Estimates for ideal, clean interfaces

TiO$_{2}$ (110) (P4$_{2}$/mnm)/BaH$_{2}$ (001) interface by ML-predicted r2SCAN+rVV10 -> work per unit area to separate the interface into two free surfaces 0.97 J/m2